Estimated by a model fitted to DFT

monoclinic HfO2 (P21/c), O on Hf's site next to Te on O's site | ML-predicted HSE06 | E_b (positive if bound) for O(Hf)⁻¹ + Te(O)⁰ → (O(Hf)-Te(O))⁻¹: 2.96 eV
4H-silicon carbide, hafnium-zinc pair (Hf(C)–Zn(Si)) | ML-predicted HSE06 | E_b (positive if bound) for n-type limit, E_F = E_c: 0.44 eV
aluminum oxide (Al2O3) (C2/m, monoclinic), phosphorus–vacancy pair moving on the oxygen sublattice, θ-phase, neutral | ML-predicted r2SCAN | migration barrier: 3.47 eV
monoclinic zirconium dioxide (P21/c, monoclinic), aluminum-tungsten pair (Al(Zr)–W(Zr)) | ML-HSE06 | E_b (positive if bound) for Al(Zr)⁻¹ + W(Zr)⁺² → (Al(Zr)-W(Zr))⁺¹: 0.74 eV